Estimated by a model fitted to DFT

## HfTe<sub>3</sub>(001) (P2<sub>1</sub>/m) deposited on CsAgO(110) (I4/m)
ML-estimated r2SCAN+rVV10 results
remark: this method failed a lab check: work of separation
W<sub>sep</sub>: 0.38 J/m^2

## YF<sub>3</sub>(010) (Pnma) deposited on AgScO<sub>2</sub>(01-12) (R-3m)
ML-estimated r2SCAN+rVV10 results
W<sub>sep</sub>: 0.92 J/m^2

## CuInSe<sub>2</sub>(110) (I-42d) deposited on ZrMo<sub>2</sub>O<sub>8</sub>(001) (C2/c)
ML-estimated r2SCAN+rVV10 results
W<sub>sep</sub>: 0.47 J/m^2

## AcOBr(001) (P4/nmm) deposited on AgInO<sub>2</sub>(01-12) (R-3m)
ML-estimated r2SCAN+rVV10 results
W<sub>sep</sub>: 0.36 J/m^2

## W(110) (Im-3m) deposited on Cr<sub>3</sub>C(010) (Pnma)
ML-estimated r2SCAN+rVV10 results
W<sub>sep</sub>: 6.23 J/m^2

## Ag(100) (Fm-3m) deposited on WSi<sub>2</sub>(001) (I4/mmm)
ML-estimated r2SCAN+rVV10 results
W<sub>sep</sub>: 2.23 J/m^2

## YGa<sub>2</sub>(10-11) (P6/mmm) deposited on PbTe(111) (Fm-3m)
ML-estimated r2SCAN+rVV10 results
remark: this method failed a lab check: work of separation
W<sub>sep</sub>: 0.95 J/m^2

## CaZrO<sub>3</sub>(001) (Pnma) deposited on Ba<sub>3</sub>Nb<sub>2</sub>O<sub>8</sub>(01-12) (R-3m)
ML-estimated r2SCAN+rVV10 results
W<sub>sep</sub>: 1.31 J/m^2

## Fm-3m DyH2(111) on Fd-3m ZrMo2(100)
ML-estimated r2SCAN+rVV10 results
W<sub>sep</sub>: 2.6 J/m^2

## Pb(111) on a MoB<sub>2</sub>(10−14) (rhombohedral MoB<sub>2</sub> structure) substrate
ML-estimated r2SCAN+rVV10 results
remark: this method has passed no lab check, and failed one on pairs that react
W<sub>sep</sub>: 1.74 J/m^2

## Y<sub>2</sub>BiO<sub>2</sub>(001) (I4/mmm) deposited on Al(111) (Fm-3m)
ML-estimated r2SCAN+rVV10 results
W<sub>sep</sub>: 2.13 J/m^2

## TiW(110) (Fd-3m) [bcc (110)] deposited on ZrGeTe<sub>4</sub>(010) (Cmc2<sub>1</sub>)
ML-estimated r2SCAN+rVV10 results
remark: this method failed a lab check: work of separation
W<sub>sep</sub>: 2.06 J/m^2